Rough figures, taken from calculations and perturbed at random

When a defect pair of a Zn-on-Al substitution and an Al vacancy in AlN is calculated with approximate HSE06 hybrid DFT (remark: Zn_Al–v_Al can rearrange into a lower defect; v_Al can rearrange into a lower defect), the binding energy (positive if they attract) (Zn_Al(-1) + v_Al(0) → Zn_Al–v_Al(-1)) is 0.43 eV.

When a defect pair of a Si-on-Al substitution and a Ti-on-Al substitution in alpha-Al$_2$O$_3$ is calculated with approximate HSE06 hybrid DFT, the transition level above valence band (-1/-2) is 7.39 eV.

We ran approximate r2SCAN meta-GGA on migration of the Sb interstitial in trigonal SiO$_2$ [P3$_2$21, no. 154] (α-quartz, charge state +3) (remark: The lowest form's or the saddle's largest moves, in the smaller cell and then in HSE06, add up to over 0.8 Å, so HSE06's value is less sure) and found that its migration barrier (along [0 0 1]) is 0.3 eV.

We ran approximate r2SCAN meta-GGA on Ru migration by the interstitial mechanism in SiC [P63mc] (4H, charge 0) and found that its migration barrier (within the (0 0 1) plane) is 1.46 eV.

We ran approximate HSE06 hybrid DFT on a defect pair of a La-on-Hf substitution and a Nb-on-Hf substitution in monoclinic HfO$_2$ and found that its binding energy (positive if they attract) (La_Hf(0) + Nb_Hf(+1) → La_Hf–Nb_Hf(+1)) is 0.35 eV.

We ran approximate r2SCAN meta-GGA on La-vacancy-assisted migration of La-site Mg in trigonal La$_2$O$_3$ [P$\bar{3}$m1, no. 164] (hexagonal, charge state -4) (remark: The guest and the vacancy have formal charges of one sign, so they may repel, and be kept together only by the definition) and found that its migration barrier (within the (0 0 1) plane) is 1.33 eV.

When a defect pair of a Mn-on-Ga substitution and a Ga vacancy in GaN is calculated with approximate HSE06 hybrid DFT, the binding energy (positive if they attract) (between neutral defects) is 1.3 eV.

When a defect pair of a Ga-on-Zr substitution and a Nb-on-Zr substitution in baddeleyite (ZrO$_2$) is calculated with approximate HSE06 hybrid DFT, the binding energy (positive if they attract) (Ga_Zr(-1) + Nb_Zr(0) → Ga_Zr–Nb_Zr(-1)) is -0.05 eV.

When migration of the Ca interstitial in monoclinic ordered Hf$_{0.5}$Zr$_{0.5}$O$_2$ [Pc, no. 7] (ordered ferroelectric, charge state +2) is calculated with approximate HSE06 hybrid DFT (remark: r2SCAN's barrier changed by +0.34 eV from the smaller supercell to the larger, so it may not be converged in the cell's size), the migration barrier (along [1 0 0]) is 2.25 eV.